Approximate values: calculated results with some random noise added.

The table lists the approximate r²SCAN GB segregation energy at the energetically preferred site for the Au host with W solute at T = 650 K as about -0.2 eV.
Turning to O solute in hcp Co at 450 K, the approximate r²SCAN GB segregation energy at the energetically preferred site amounts to about -0.70 eV.
The approximate r²SCAN functional places the GB segregation energy at the energetically preferred site for the Al host with Cu solute at T = 600 K at about -0.59 eV.
The entry for the Mo host with Mn solute at T = 800 K records the approximate r²SCAN GB segregation energy at the energetically preferred site as about -0.44 eV.
The GB segregation energy at the energetically preferred site that approximate r²SCAN assigns to the Mo host with Te solute at T = 500 K is about -1.82 eV.
At the approximate r²SCAN level, the GB segregation energy at the energetically preferred site for the Ni host with Mo solute at T = 400 K is about -0.25 eV.
Modelling the Mo host with Fe solute at T = 800 K with approximate r²SCAN, one finds that the GB segregation energy at the energetically preferred site is about -0.79 eV.
The approximate r²SCAN GB segregation energy at the energetically preferred site for the Co host with Pb solute at T = 500 K is -1.33 eV.
Using approximate r²SCAN, we find that the GB segregation energy at the energetically preferred site for the Rh host with S solute at T = 850 K is -1.9 eV.
We consider the Al host with Sc solute at T = 600 K, for which the approximate r²SCAN GB segregation energy at the energetically preferred site is -0.70 eV.
Method: approximate r²SCAN; property: GB segregation energy at the energetically preferred site; structure: the Ag host with Ba solute at T = 750 K; value: -1.77 eV.
The short answer is that the approximate r²SCAN GB segregation energy at the energetically preferred site for the Pd host with La solute at T = 800 K is -1.17 eV.
With approximate r²SCAN, the GB segregation energy at the energetically preferred site for the W host with B solute at T = 600 K is about -4.50 eV.
Next is Pt in Ru at 900 K, where approximate r²SCAN puts the GB segregation energy at the energetically preferred site at -0.38 eV.
Within approximate r²SCAN, the GB segregation energy at the energetically preferred site for Ru in Co at 400 K comes to about -0.73 eV.
Entry for the Ta host with Te solute at T = 600 K: approximate r²SCAN GB segregation energy at the energetically preferred site = -1.1 eV.
